Wherever a method is named below, the value is a machine-learned estimate of what it would give, not a calculation or measurement. Some random noise has been added.

The surrogate r2SCAN result for the interface segregation energy (lowest-energy interface site minus semiconductor bulk site) of interstitial Pd at the interface of Ge(110) with an overlayer of Lu3Si5 (remark: an idealized interface) is -1.9 eV.
We report the surrogate r2SCAN dopant segregation energy (positive if the dopant prefers the semiconductor interior to every interface site) for Zn on the Si sublattice at the junction of TaN and Si(111) (remark: an idealized interface) as -3.55 eV.
Question: For the H interstitial at the boundary between Si(001) and a film of EuSi2 (remark: an idealized interface), what is the dopant segregation energy (best interface site relative to the semiconductor interior, negative if the interface is preferred) in surrogate r2SCAN? Answer: -1.7 eV.
The surrogate r2SCAN number for the segregation energy (best interface site versus semiconductor bulk, negative values favour pile-up) of F at an interstitial site sitting between the Ti (hcp) film and the Si(001) surface (remark: an idealized interface) is about -2.2 eV.
When interstitial Ru at the interface of SiGe(001) with an overlayer of Sr5Si3 (remark: an idealized interface) is treated with surrogate r2SCAN, the interfacial dopant segregation energy is -0.8 eV.
